Crystal; Space group; Method; Remark; top zone-centre optical mode [cm-1]
HgMo2O5; Cmcm, no. 63; ML-r2SCAN+U; without LO-TO splitting; 815
MgNi3O7; R-3, no. 148; ML-r2SCAN+U; without LO-TO splitting; 713
sodium ethanedioate (Na2C2O4); P-1, no. 2; ML-r2SCANh; without LO-TO splitting; 1709
Sr2YMnO5; P-421m, no. 113; ML-r2SCAN+U; without LO-TO splitting; 674
AgAsSe2; P3m1, no. 156; ML-r2SCAN+rVV10; without LO-TO splitting; 236
Co2RhSe4; Cm, no. 8; ML-r2SCAN meta-GGA; without LO-TO splitting; 274
CaNiPtO4; Imma, no. 74; ML-r2SCAN+U; without LO-TO splitting; 627
Be2SnGeP4; I-4; ML-r2SCAN meta-GGA; without LO-TO splitting; 579
magnesium pyrovanadate (Mg2V2O7); I4/mcm, no. 140; ML-r2SCAN meta-GGA; without LO-TO splitting; 1000
CaMgSi2P4; I-4, no. 82; ML-r2SCANh; without LO-TO splitting; 503
Mg3Mn7V6Fe6O33; C2/c, no. 15; ML-PBEsol+U; without LO-TO splitting; 798
K3La(AsO4)2; P21; ML-r2SCAN meta-GGA; without LO-TO splitting; 865